All values below are estimates from a machine-learned model of what the named method would give, not calculations or measurements. Some random noise has been added.

When a La–Li defect pair (La_Ge–Li_Ge) in α-germanium is treated with estimated HSE06 hybrid DFT, the pairing energy for neutral defects (positive means attraction) is 2.75 eV.
For the impurity-modified work of separation for indium(101) on tantalum pentoxide (111) with 5.0e14 atoms/cm² of O where the two meet (remark: this method failed a lab check: a work of adhesion's change between two substrates), the estimated r²SCAN+rVV10 value is 1.03 J/m2.
In the estimated HSE06 hybrid DFT description of vanadium on Si's site next to interstitial Cu in diamond cubic Si (Fd-3m), the pair binding energy (neutral pair from neutral constituents, positive means attraction) is about 1.1 eV.
In this work, the relaxed work of separation (impurity left on the energetically preferred surface) for yttrium fluoride (001) coated with CuPd(110), with 2/3 ML of H at the boundary (remark: not checked against measurements) at the estimated r2SCAN meta-GGA level is 0.2 J/m2.
Based on estimated r²SCAN+rVV10, the relaxed work of adhesion for titanium(0001) bonded to VSi-terminated trivanadium silicide (001) with Al at 0.13 monolayer coverage in between (remark: this method has passed no lab check, and failed one on pairs that react) is estimated at about 4.3 J/m2.
